Estimates from a network trained on simulations for real and hypothetical materials:

the Re(0001)–rutile-structured ZnF2(100) interface was studied in ML-r2SCAN+rVV10 with HSE06 band edges, where its electron barrier equals 1.96 eV. Within ML-r2SCAN+D3, non-crystalline As–Sb–Se–S (30 at.% As, 19 at.% Sb, 5 at.% Se and 46 at.% S) (remark: a learned potential made the glass) is found to have a predicted gap without tail states of 1.77 eV. Ag5SbO4 (C2/m) was studied in ML-DFT-r2SCAN, where its predicted band gap equals 0.00 eV. Within ML-DFT-r2SCAN, non-crystalline hafnium titanium silicon oxide (Hf0.58Ti0.34Si0.08O2) (remark: a learned potential made the glass) is found to have a static dielectric constant of 19.9. Within ML-r2SCAN+U+rVV10, RbCrF4 (C2/m) (remark: without LO-TO splitting) is found to have a highest zone-center phonon of 628 cm⁻¹. Within ML-HSE06 with spin–orbit coupling, In0.625Ga0.375P/Si0.75Ge0.25 on GaAs(001) (remark: this method failed a lab check) is found to have a hole barrier from the first layer into the second of -0.40 eV. KNbO3/CaZr0.75Ti0.25O3 on LaScO3(001) was studied in an ML model of a dielectric-dependent hybrid with spin–orbit coupling (remark: this method failed a lab check), where its hole barrier from the first layer into the second equals 0.49 eV. Within ML-DFT-HSE06, amorphous Sb93Al7 oxynitride with 37% N (remark: a learned potential made the glass) is found to have a predicted gap with tail states of 2.52 eV. Within ML-HSE06 with spin–orbit coupling, the junction between InxGa1−xAs (x = 0.25) and Al0.9375Ga0.0625As0.9375P0.0625, coherently strained to (001)-oriented GaAs (remark: this method failed a lab check) is found to have an electron barrier from the first layer into the second of 0.35 eV. Bi3GaO6 (P4/mmm) was studied in ML-DFT-r2SCAN, where its shear modulus equals 41.6 GPa. Within ML-DFT-r2SCAN, Zn5O4S (P6_3/mmc) is found to have a bulk modulus of 141 GPa. Sr2Pd(HSeO3)2(SeO3)2 (Cc) was studied in ML-r2SCAN and HSE06, where its electronic permittivity equals 3.15. Fm-3m ScS(100) on Fm-3m K2Se(110) was studied in ML-r2SCAN+rVV10 (remark: this method failed a lab check), where its work of separation equals 0.43 J/m². Within ML-r2SCAN+rVV10, the (201) surface of LiInC (Pnma) is found to have a surface energy of 0.83 J/m². Ba7YAg18Au29 (P6/mmm) was studied in ML-DFT-r2SCAN, where its plasma frequency equals 4.04 eV. the (110) ZrPbS surface (Immm) was studied in ML-RPBE, where its adsorption energy of C by RPBE equals 3.17 eV. Within ML-r2SCAN+rVV10, cubic LaZn(100) grown on cubic ScNiBi(110) (remark: this method failed a lab check) is found to have a work of separation of 2.08 J/m². Within ML-r2SCAN+rVV10, F-43m GaAs(100) on Pna21 ZnGeN2(010) (remark: this method failed a lab check) is found to have a work of separation of 1.82 J/m². non-crystalline Ge–As–Se (17 at.% Ge, 60 at.% As and 23 at.% Se) was studied in ML-r2SCAN+rVV10 (remark: a learned potential made the glass), where its formation energy equals 0.03 eV/atom. Within ML-r2SCAN+rVV10, Al(111) on Zr-ended Zr2SnC(0001) (211 MAX structure) (remark: this method failed a lab check) is found to have a work of separation of 3.48 J/m². Within ML-r2SCAN+rVV10, C15 MgCu2(100) grown on tetragonal Si3Ge(112) [diamond structure (110)] (remark: this method failed a lab check) is found to have a work of separation of 2.56 J/m². Within ML-r2SCAN+rVV10, the Fe(110)–B-terminated aluminium diboride-structured HfB2(0001) interface (remark: this method failed a lab check) is found to have a work of separation of 5.55 J/m². Within ML-r2SCAN+rVV10, amorphous Zn77In8Hf8Sn7 oxide (remark: a learned potential made the glass) is found to have a Young's modulus of 103 GPa. Within ML-r2SCAN+U+rVV10, CaSO3 (Pnma) is found to have a bulk modulus of 73 GPa. Within ML-DFT-r2SCAN, Al72AsO72N23 (P3m1) is found to have a predicted band gap of 3.36 eV. Within ML-r2SCAN+rVV10, the (150) CaSO4 surface (Cmcm) is found to have a surface energy of 0.55 J/m². non-crystalline Ti–Se (7 at.% Ti and 93 at.% Se) was studied in ML-r2SCAN with HSE06's shift (remark: a learned potential made the glass; this method failed a lab check), where its predicted Tauc gap equals 1.40 eV. Within ML-r2SCAN+rVV10, La6Ge2PTe3 (C2/m) is found to have a formation energy of -1.64 eV per atom. Within an ML model of a dielectric-dependent hybrid with spin–orbit coupling, the junction between β-Lu2O3 and β-Al0.25In0.25Ga1.5O3, coherently strained to (001)-oriented β-Al0.75Ga1.25O3 (remark: this method failed a lab check) is found to have an electron barrier from the first layer into the second of -1.72 eV. Within ML-DFT-r2SCAN, La4RuZn (F-43m) is found to have a predicted band gap of 0.00 eV. Within ML-r2SCAN+rVV10, amorphous Ga66Hf34 oxynitride with 11% N (remark: a learned potential made the glass) is found to have a density of 6.88 g/cm³. Within ML-DFT-r2SCAN, Li2MoS4 (I-4) is found to have an electronic permittivity by r2SCAN of 5.14.